Estimated by a model fitted to DFT

| compound | functional | remark | work of separation W_sep [J m-2] |
|---|---|---|---|
| cubic RhSi(111) grown on hexagonal MoSe₂(0001) | ML-r2SCAN+rVV10 | this method failed a lab check: work of separation | 1.17 |
| hexagonal Ti(0001) grown on monoclinic ZnWO₄(010) | ML-r2SCAN+rVV10 | this method failed a lab check: work of separation | 3.29 |
| tetragonal Mg₂NF(001) grown on tetragonal SnO₂(110) | ML-r2SCAN+rVV10 | - | 1.44 |
| I4/mmm NbGa3(101) on P63/mmc Pr(0001) | ML-r2SCAN+rVV10 | - | 2.82 |
| Cmcm CaTi2O4(001) on C2/m Lu2Si2O7(110) | ML-r2SCAN+rVV10 | this method failed a lab check: work of separation | 1.77 |
| cubic V₃Sb(110) grown on cubic Pt(111) | ML-r2SCAN+rVV10 | - | 6.28 |
| tetragonal Mo₃B₂(110) grown on hexagonal PtSn(101̄0) | ML-r2SCAN+rVV10 | - | 3 |
| cubic SnF₃(100) grown on cubic CaS(100) | ML-r2SCAN+rVV10 | - | 0.55 |
| cubic PdCu₃(110) grown on trigonal SrMg₂N₂(0001) | ML-r2SCAN+rVV10 | this method failed a lab check: work of separation | 1.83 |
| rhombohedral CaPdF₆(011̄2) grown on hexagonal LiNbO₂(0001) | ML-r2SCAN+rVV10 | - | 2.48 |
| Fd-3m LaRu2(100) on Cmc21 Bi2SiO5(110) | ML-r2SCAN+rVV10 | this method failed a lab check: work of separation | 2.92 |
| orthorhombic Cu₃Al(001) grown on cubic BaMoO₃(100) | ML-r2SCAN+rVV10 | - | 1.85 |